Surrogate-model predictions

| Formula | Symmetry | System | Theory | Result |
|---|---|---|---|---|
| 4H-silicon carbide | - | tantalum diffusing interstitially, charge state +3 | ML-estimated DFT (r2SCAN) | migration barrier 2.25 eV |
| monoclinic HfO2 | P21/c | Cu on Hf's site next to La on Hf's site | ML-estimated hybrid DFT (HSE06) | pair binding energy (positive means attraction) for neutral defects 1.47 eV |
| m-zirconium dioxide | - | complex formed by barium substituting for zirconium and sodium substituting for zirconium | ML-predicted hybrid DFT (HSE06) | pair binding energy (positive means attraction) for Ba_Zr^{2-} + Na_Zr^{3-} → (Ba_Zr-Na_Zr)^{5-} -0.64 eV |
| alpha-aluminum oxide | - | complex formed by rhenium substituting for aluminum and rhenium substituting for aluminum | ML-predicted hybrid DFT (HSE06) | pair binding energy (positive means attraction) for Re_Al^{0} + Re_Al^{0} → (Re_Al-Re_Al)^{0} 1.33 eV |